{"compound": "Na₂BiNbO₆", "space_group": "R3", "system": "neutral vacant O site, O-rich", "method": "ML-r2SCAN", "formation energy [eV]": 1.37}
{"compound": "hexagonal Cs₂NaGaF₆", "system": "(112̄3) facet", "method": "ML-r2SCAN", "ionization potential [eV]": 7.06}
{"compound": "KYMnO4", "space_group": "Pbcm", "system": "(110) surface", "method": "ML-r2SCAN", "ionization potential [eV]": 4.09}
{"compound": "ScGe₂(010) [Cmcm] on a BeTe(110) [F4̄3m] substrate", "method": "ML-r2SCAN+rVV10 with HSE06 band edges", "remark": "this method failed a lab check", "electron barrier [eV]": 1.33}